Estimates from a network trained on simulations for known or invented materials:

ML-r2SCAN+rVV10 predicts that W$_{0.41}$Te$_{0.37}$Ga$_{0.14}$Al$_{0.08}$O$_{2.3}$ glass (remark: a learned potential made the glass) has an average coordination number of the cations of 4.60.
ML-r2SCAN+rVV10 gives Ti$_{0.79}$Hf$_{0.16}$Al$_{0.05}$O$_{1.98}$ glass (remark: a learned potential made the glass) an average coordination number of the cations of 5.77.
ML-r2SCAN+rVV10 predicts that niobium zirconium oxynitride glass (Zr/(Nb+Zr) = 0.31, N/(N+O) = 0.3) (remark: a learned potential made the glass) has an average coordination number of the cations of 5.74.
ML-r2SCAN+rVV10 gives Nb$_{0.56}$Al$_{0.44}$O$_{2.06}$ glass (remark: a learned potential made the glass) an average coordination number of the cations of 5.14.
ML-r2SCAN+rVV10 gives amorphous Ta50Pb37Ti13 oxide (remark: a learned potential made the glass) an average coordination number of the cations of 5.65.
ML-r2SCAN+rVV10 gives amorphous W86Te14 oxide (remark: a learned potential made the glass) an average coordination number of the cations of 5.03.
ML-r2SCAN+rVV10 gives Si$_{0.46}$B$_{0.28}$Sr$_{0.26}$O$_{1.6}$ glass (remark: a learned potential made the glass) an average coordination number of the cations of 4.52.
ML-r2SCAN+rVV10 gives Ti$_{0.47}$Na$_{0.31}$Nb$_{0.22}$O$_{1.65}$ glass (remark: a learned potential made the glass) an average coordination number of the cations of 5.67.
ML-r2SCAN+rVV10 predicts that amorphous Ta83Ba17 oxynitride with 16% N (remark: a learned potential made the glass) has an average coordination number of the cations of 5.99.
ML-r2SCAN+rVV10 gives Ti$_{0.64}$Mg$_{0.13}$Zn$_{0.13}$Y$_{0.1}$O$_{1.69}$ glass (remark: a learned potential made the glass) an average coordination number of the cations of 5.59.
ML-r2SCAN+rVV10 gives Si$_{0.62}$Hf$_{0.28}$Y$_{0.1}$O$_{1.95}$ glass (remark: a learned potential made the glass) an average coordination number of the cations of 4.74.
ML-r2SCAN+rVV10 predicts that amorphous Si67Na20Ba13 oxide (remark: a learned potential made the glass) has an average coordination number of the cations of 4.63.
ML-r2SCAN+rVV10 predicts that aluminum silicon tellurium oxynitride glass (Si/(Al+Si+Te) = 0.18, Te/(Al+Si+Te) = 0.12, N/(N+O) = 0.5) (remark: a learned potential made the glass) has an average coordination number of the cations of 4.31.
ML-r2SCAN+rVV10 gives Sn$_{0.34}$In$_{0.33}$Zn$_{0.18}$W$_{0.15}$O$_{1.8}$ glass (remark: a learned potential made the glass) an average coordination number of the cations of 5.48.
ML-r2SCAN+rVV10 predicts that silicon boron oxynitride glass (B/(Si+B) = 0.13, N/(N+O) = 0.5) (remark: a learned potential made the glass) has an average coordination number of the cations of 3.85.
ML-r2SCAN+rVV10 gives Si$_{0.48}$B$_{0.29}$P$_{0.23}$O$_{1.97}$ glass (remark: a learned potential made the glass) an average coordination number of the cations of 3.77.
ML-r2SCAN+rVV10 gives silicon boron calcium oxynitride glass (B/(Si+B+Ca) = 0.22, Ca/(Si+B+Ca) = 0.05, N/(N+O) = 0.58) (remark: a learned potential made the glass) an average coordination number of the cations of 3.86.
ML-r2SCAN+rVV10 predicts that Al$_{0.39}$In$_{0.29}$Ta$_{0.17}$Zn$_{0.15}$O$_{1.59}$ glass (remark: a learned potential made the glass) has an average coordination number of the cations of 5.03.
ML-r2SCAN+rVV10 predicts that amorphous Ti85Nb15 oxide (remark: a learned potential made the glass) has an average coordination number of the cations of 5.67.
ML-r2SCAN+rVV10 gives B$_{0.57}$Li$_{0.25}$Si$_{0.18}$O$_{1.34}$ glass (remark: a learned potential made the glass) an average coordination number of the cations of 3.51.
ML-r2SCAN+rVV10 predicts that amorphous Hf42Zr34Si24 oxide (remark: a learned potential made the glass) has an average coordination number of the cations of 5.78.
ML-r2SCAN+rVV10 gives Zr$_{0.65}$Lu$_{0.22}$Hf$_{0.13}$O$_{1.89}$ glass (remark: a learned potential made the glass) an average coordination number of the cations of 6.44.
ML-r2SCAN+rVV10 predicts that Ge$_{0.93}$Ga$_{0.07}$O$_{1.96}$ glass (remark: a learned potential made the glass) has an average coordination number of the cations of 4.08.
ML-r2SCAN+rVV10 predicts that silicon sodium tin barium oxynitride glass (Na/(Si+Na+Sn+Ba) = 0.13, Sn/(Si+Na+Sn+Ba) = 0.11, Ba/(Si+Na+Sn+Ba) = 0.07, N/(N+O) = 0.4) (remark: a learned potential made the glass) has an average coordination number of the cations of 4.56.